Estimates, from a fitted model

Table. ML-estimated energy gap [eV].
AgBi0.95Cr0.05Te2: 0.22
K3SmP2O8: 7.2
PtSSe: 0.9
Gd0.5Y1.5CuO4: 1.6
MoK2Se4: 1.8
Re6Tm4Tb6O27: 1.0
Rb3Y0.99Pr0.01Ta2O8: 4.9
Sn0.52Ca0.48Se: 1.1